ML estimates (not calculations)

At the ML-r2SCAN+U level, lithium strontium germanate in P2/m shows a Young's modulus of 122 GPa.

According to ML-r2SCAN+rVV10, Ga20H20Te2 in P-1 has a Young's modulus of 26.6 GPa.

At the ML-DFT-r2SCAN level, Ta3TiCu6Rh2 in P3m1 shows a Young's modulus of 181 GPa.

At the ML-DFT-r2SCAN level, NaAuZn in F-43m shows a Young's modulus of 39.2 GPa.

At the ML-DFT-r2SCAN level, Mg4Pt2Au in R-3m shows a Young's modulus of 97 GPa.

According to ML-DFT-r2SCAN, LaAgIn4 in Cmcm has a Young's modulus of 63 GPa.

According to ML-DFT-r2SCAN, DyRhGe in Pnma has a Young's modulus of 155 GPa.

At the ML-r2SCAN+rVV10 level, Ba11As6P12 in I-43d shows a Young's modulus of 56 GPa.

At the ML-DFT-r2SCAN level, RuRh2Sn4 in I41/a shows a Young's modulus of 145 GPa.

At the ML-DFT-r2SCAN level, Ba4LaAl6 in P-6m2 shows a Young's modulus of 50 GPa.

According to ML-DFT-r2SCAN, RbZr2O6 in P63/mcm has a Young's modulus of 56 GPa.

At the ML-DFT-r2SCAN level, Sr5Ta4MoN10 in Cmmm shows a Young's modulus of 246 GPa.

According to ML-DFT-r2SCAN, Tl3Sc2SbSe6 in C2/m has a Young's modulus of 60 GPa.

At the ML-DFT-PBEsol level, CeO2CLa2 in C2/m shows a Young's modulus of 158 GPa.

At the ML-r2SCAN+rVV10 level, Sb7AuAs8S24 in P1 shows a Young's modulus of 27.8 GPa.

According to ML-r2SCAN+rVV10, YIrTe in P213 has a Young's modulus of 106 GPa.